To the reader: each result here is what a machine-learned model estimates the named functional would give, not a calculation or measurement. Some random noise has been added.

Estimated segregation energy (best interface site versus semiconductor bulk, negative values favour pile-up) for an interstitial Cl atom placed at the Eu (bcc)-on-Si(100) interface (remark: an idealized interface) (surrogate DFT-r2SCAN): -7.0 eV.
Surrogate DFT-HSE06 puts the binding energy (positive if they attract) (between neutral defects) for a complex of palladium replacing tin and an interstitial zirconium atom in cassiterite (SnO$_2$) at 4.5 eV.
We consider In(101)/RuSi(110) (caesium chloride type) with C at an areal density of 11.1 nm^-2 between film and substrate (remark: not checked against measurements), for which the surrogate DFT-r2SCAN work of separation (relaxed, with the impurity staying on whichever surface gives the lower energy) is 0.9 J m-2.
Surrogate DFT-r2SCAN | the Al_i defect located at the Si(100)/Ni2B boundary (remark: an idealized interface) | segregation energy (negative when the best interface site is more stable than a site inside the semiconductor) | -1.9 eV
The surrogate DFT-HSE06 functional places the stepwise interstitial binding energy for an interstitial Hf atom held at a vacancy decorated with four Al on adjacent substitutional sites in elemental silicon-I (remark: all defects neutral) at 1.8 eV.
Within surrogate DFT-r2SCAN, the interfacial dopant segregation energy for one Be atom in place of a host Si atom at the junction of ZrSi2 and Si(110) (remark: an idealized interface) comes to -1.7 eV.
Modelling the TiAl(101)/CaZrO3(001) (orthorhombic perovskite type) stack with an amount of F equivalent to 1/4 ML between the layers (remark: not checked against measurements) with surrogate DFT-r2SCAN, one finds that the interfacial work of separation (both surfaces relaxed, impurity retained by the one that binds it more strongly) is 1.5 J m-2.
For Br on N's site next to C on N's site in wurtzite GaN (P63mc), we find the surrogate DFT-HSE06 pairing energy for neutral defects (positive means attraction) to be about 3.2 eV.
This section concerns ZrSiO4(101) (zircon type) coated with Sn(100), with 11.9 O atoms per square nanometre at the boundary (remark: not checked against measurements), whose impurity-modified work of separation in surrogate DFT-r2SCAN is 1.04 J m-2.
As for the Sn2V cluster in diamond cubic Si (Fd-3m) with a single Fe interstitial attached (remark: all defects neutral), the interstitial-to-cluster binding energy with surrogate DFT-HSE06 comes out at 2.3 eV.
Next is a vacant site bordered by one S in substitutional positions in α-germanium after capturing the Zn interstitial, where surrogate DFT-HSE06 puts the trap binding energy (last interstitial only, all species neutral, positive if trapped) at 4.2 eV.
For the binding energy (positive if they attract) (between neutral defects) of substitutional Ti paired with the Na interstitial in diamond cubic silicon, surrogate DFT-HSE06 yields 1.0 eV.
Based on surrogate DFT-r2SCAN, the interfacial segregation energy (energy at the preferred interface site, taking the semiconductor interior as zero) for Ga on the Ge sublattice in the interfacial region of NbGe2/Ge(110) (remark: an idealized interface) is estimated at -0.3 eV.
Evaluating the pair binding energy for neutral defects (energy released on pairing) for the N interstitial adjacent to substitutional Cl on the O site in alpha-Al2O3 (R-3c, rhombohedral) with surrogate DFT-HSE06 gives 3.7 eV.
